Rough figures, taken from calculations and perturbed at random.

With exchange and correlation described by approximate r2SCAN meta-GGA, the E(dopant in Al0.5Ga0.5As) − E(dopant in GaAs) for Sb in place of As at the interface of Al0.5Ga0.5As on GaAs(001) (1.56×10¹⁴ per cm²) is about 0.15 eV.
The table lists the approximate r2SCAN meta-GGA E(dopant in AlAs) − E(dopant in GaAs) for tin substituted for aluminum or gallium at the interface between AlAs and the GaAs(001) substrate (1.56×10¹⁴ per cm²) as 0.0 eV.
What does approximate HSE06 hybrid DFT give for the relative solute energy in bulk Si0.5Ge0.5 (solute in bulk Si taken as zero) of B substituting for Ge or Si at the Si0.5Ge0.5/Si(110) heterointerface (1.19×10¹⁴ per cm²) (remark: the alloy is an ordered stand-in)? -0.21 eV.
The approximate r2SCAN meta-GGA data give the relative solute energy in bulk GaAs (solute in bulk Ge taken as zero) for an interstitial fluorine impurity at the film-substrate interface of GaAs on Ge(110) (1.46×10¹⁴ per cm²) as about -0.14 eV.
We consider the P-on-As substitutional defect at the interface of Al0.25Ga0.75As on (001)-oriented GaAs (1.56×10¹⁴ per cm²), for which the approximate HSE06 hybrid DFT E(dopant in Al0.25Ga0.75As) − E(dopant in GaAs) is -0.1 eV.
Note that the approximate r2SCAN meta-GGA relative solute energy in bulk Si0.5Ge0.5 (solute in bulk Si taken as zero) for an interstitial copper impurity at the film-substrate interface of Si0.5Ge0.5 on Si(110) (1.19×10¹⁴ per cm²) (remark: the alloy is an ordered stand-in) is 0.1 eV.
With approximate r2SCAN meta-GGA, the E(dopant in In0.5Al0.5P) − E(dopant in In0.5Ga0.5P) for an interfacial Zn impurity occupying the Al, Ga or In site in the In0.5Al0.5P-on-In0.5Ga0.5P(001) heterostructure (1.55×10¹⁴ per cm²) is about 0.1 eV.
